About these data: all values are estimated by a machine-learned model of the named method and are neither calculated nor measured. Some random noise has been added.

The ML-HSE06 result for the defect-pair binding energy of a complex of S at an interstitial site and one Zn atom in place of a host Hf atom at nearest-neighbour separation in Hf0.5Zr0.5O2 in hafnia's polar orthorhombic form, with Hf and Zr in alternate (001) planes (remark: all defects neutral) is about 3.78 eV.
Estimated binding energy (energy released when two neutral defects form a neutral pair) for a vacancy left by a missing O atom with Sb substituting for Zr as its nearest neighbour in Hf0.5Zr0.5O2 in hafnia's polar orthorhombic form, with Hf and Zr in alternate (001) planes (ML-HSE06): 1.88 eV.
Next is a complex of an added Na atom on top of the layer and a vacant Te site at nearest-neighbour separation in monolayer MoTe2, where ML-HSE06 puts the binding energy (neutral pair relative to its separate neutral parts, positive if bound) at 1.8 eV.
For a pair of adjacent defects in InGaAs2 (P-4m2) comprising interstitial Ru and the Ga vacancy, the complex binding energy (sum of the two neutral formation energies minus that of the neutral pair) expected from ML-HSE06 is 3.24 eV.
According to ML-HSE06, the binding energy (cost of moving the two defects far apart, all species neutral) for monoclinic HfO2 with an interstitial O atom sitting right next to an extra Al atom between lattice sites equals 4.6 eV.
Our ML-HSE06 estimate of the defect-pair binding energy for the Al vacancy next to Sr at a site normally held by Al in wurtzite AlN (remark: all defects neutral) is 1.5 eV.
Checked the ML-HSE06 defect-pair binding energy for Ta at a site normally held by Sc as a nearest neighbour of one Sb atom in place of a host Sc atom in bixbyite Sc2O3 (remark: all defects neutral) and got about 0.8 eV.
We report the ML-HSE06 pair binding energy (neutral charge states, negative if unbound) for ZrO2 (P21/c) containing Sn at a site normally held by Zr and one Bi atom in place of a host O atom as nearest neighbours as 0.4 eV.
